Estimates, from a fitted model

# ML-estimated fundamental band gap [electron volts]; ML-estimated thermal conductivity [W/(m K)]
Ba3La2(PS4)4: 3.57, 0.96
Sn₂SbS₁.₉Se₀.₁I₃: 1.60, 0.53
BiLi₂I₅: 1.72, 0.405
Al₀.₂V₄Ga₀.₈S₈: 0.29, 2.36
CoBr₂O₆: 3.73, 2.49
Mg₀.₈Mn₀.₂ZrN₂ [Pna2₁, no. 33]: 2.09, 5.8
CeMg₂H₇Pd: 1.37, 2.95
Bi0.95Cl0.05F3: 4.35, 0.80
FeBaSF [P4/nmm, no. 129]: 1.71, 2.34
InYTeO₆: 4.04, 6.3
Be2CdSeO5: 4.75, 2.55
Rb₀.₉₅Tl₀.₀₅HO: 4.03, 1.00
Sr2Li3Al7Se14: 3.35, 1.03
CsPbBr₀.₈₉I₂.₁₁: 1.96, 0.236
N2S3Ti3: 0.80, 6.5
Cu₂Zn₀.₅Cd₀.₅SnS₄: 1.39, 2.80
Nd₂SrO₄ [Pnma, no. 62]: 4.91, 1.97
NiBr₂O₆: 3.88, 2.98
Hg7.5P3.3Al0.7Cl6: 2.10, 0.54
BiKRb₂Cl₆: 3.28, 0.51
Ga₈Pr₁₅N₂₅: 2.10, 3.14
Sr₁.₅Ca₀.₅PtHfO₆: 2.44, 2.55
AlBa₂Te₅Y [Cmc2₁, no. 36]: 1.47, 0.63
InCs₄As₃Se₇: 1.78, 0.404
GaSmCa₂Se₅: 2.25, 0.89
Sr2P2Se3O2: 2.23, 1.32
Na₁.₂Cs₁.₈Sb: 0.99, 0.56
Gd₀.₂Tb₀.₈MnSb₂O₈: 2.75, 3.23
W₂BaO₅: 0.77, 4.45
Gd1.38Sc0.62Se3: 1.04, 1.00
Ba₁.₆Sr₀.₄ZnWO₆: 3.65, 2.36
Ag₂ZnGeS₄: 2.54, 0.74